Estimates for ideal, clean interfaces

crystal	functional	remark	work of separation [J/m²]
cubic ScPt3(110)/cubic CaS(100)	estimated r²SCAN+rVV10	this method failed a lab check: work of separation	1.51